Surrogate-model predictions

According to surrogate r²SCAN+rVV10, rhombohedral LaAlO₃ (101̄4) on LaFeO₃ (100) has a work per unit area to separate the interface into two free surfaces of 3.35 J m-2.

At the surrogate r²SCAN+rVV10 level, YGa₂ (101̄1) on ilmenite-type CaSnO₃ (011̄2) (remark: this method failed a lab check: work of separation) shows a work per unit area to separate the interface into two free surfaces of 1.75 J m-2.

At the surrogate r²SCAN+rVV10 level, Fm-3m Ir(110) on I41md NbAs(001) shows a work per unit area to separate the interface into two free surfaces of 5.57 J m-2.

At the surrogate r²SCAN+rVV10 level, R32 Ni3Se2(01-12) on R-3m B(01-12) (remark: this method failed a lab check: work of separation) shows a work per unit area to separate the interface into two free surfaces of 2.13 J m-2.

At the surrogate r²SCAN+rVV10 level, rhombohedral LaAlO₃ (112̄0) on Y₂O₃ (110) shows a work per unit area to separate the interface into two free surfaces of 1.8 J m-2.

According to surrogate r²SCAN+rVV10, P21/c Pt5Se4(001) on Im-3 CoSb3(110) (remark: this method failed a lab check: work of separation) has a work per unit area to separate the interface into two free surfaces of 1.49 J m-2.

According to surrogate r²SCAN+rVV10, Fm-3m ScSe(100) on Pm-3m RbGeI3(100) (remark: this method failed a lab check: work of separation) has a work per unit area to separate the interface into two free surfaces of 0.4 J m-2.

According to surrogate r²SCAN+rVV10, NbP (001) on AgAlSe₂ (101) (remark: this method failed a lab check: work of separation) has a work per unit area to separate the interface into two free surfaces of 2.21 J m-2.

According to surrogate r²SCAN+rVV10, Pm-3n Nb3Au(100) on R-3m Sr2NBr(10-14) (remark: this method failed a lab check: work of separation) has a work per unit area to separate the interface into two free surfaces of 1.57 J m-2.

At the surrogate r²SCAN+rVV10 level, Y₂C (101̄4) on Ni₂Ge (100) shows a work per unit area to separate the interface into two free surfaces of 3.13 J m-2.

According to surrogate r²SCAN+rVV10, Ta₃N₅ (011) covered by CoAl (110) (remark: this method failed its lab check) has a reversible work per unit area to separate the interface into two free surfaces of 1.64 J m-2.

According to surrogate r²SCAN+rVV10, MgF₂ (100) covered by Pd (111) (remark: this method failed a lab check: a work of adhesion's change between two substrates) has a reversible work per unit area to separate the interface into two free surfaces of 0.48 J m-2.

According to surrogate r²SCAN+rVV10, I4/mcm Mo5Si3(100) on P42/nmc Nb4O5(100) has a work per unit area to separate the interface into two free surfaces of 3.96 J m-2.

According to surrogate r²SCAN+rVV10, Fd-3m YNi2(110) on I41/a SrMoO4(112) (remark: this method failed a lab check: work of separation) has a work per unit area to separate the interface into two free surfaces of 1.54 J m-2.

According to surrogate r²SCAN+rVV10, Al₂SiO₅ (101) covered by Zn (0001) (remark: this method failed a lab check: a work of adhesion's change between two substrates) has a reversible work per unit area to separate the interface into two free surfaces of 0.34 J m-2.

According to surrogate r²SCAN+rVV10, Pm-3n Nb3Te(100) on P63mc GaN(10-10) (remark: this method failed a lab check: work of separation) has a work per unit area to separate the interface into two free surfaces of 2.77 J m-2.

At the surrogate r²SCAN+rVV10 level, Rh (111) on Cr₃C₂ (001) shows a work per unit area to separate the interface into two free surfaces of 5.25 J m-2.

According to surrogate r²SCAN+rVV10, RbHoO₂ (101̄4) on ZnAs (100) has a work per unit area to separate the interface into two free surfaces of 0.6 J m-2.

At the surrogate r²SCAN+rVV10 level, Ni₃N (0001) on In (101) shows a work per unit area to separate the interface into two free surfaces of 2.85 J m-2.

According to surrogate r²SCAN+rVV10, ScN (001) covered by Cu (001) (remark: this method failed its lab check) has a reversible work per unit area to separate the interface into two free surfaces of 1.58 J m-2.

According to surrogate r²SCAN+rVV10, P63/mmc Ti3Al(10-10) on R-3m B13C2(01-15) has a work per unit area to separate the interface into two free surfaces of 5.48 J m-2.

According to surrogate r²SCAN+rVV10, AgInS₂ (101) on TiO₂ (110) [P4₂/mnm] has a work per unit area to separate the interface into two free surfaces of 0.72 J m-2.

At the surrogate r²SCAN+rVV10 level, TiGa₃ (101) on SiO₂ (001) [I4̄2d] (remark: this method failed a lab check: work of separation) shows a work per unit area to separate the interface into two free surfaces of 2.03 J m-2.

At the surrogate r²SCAN+rVV10 level, ZrGe₂ (010) on KAuO₂ (010) (remark: this method failed a lab check: work of separation) shows a work per unit area to separate the interface into two free surfaces of 0.33 J m-2.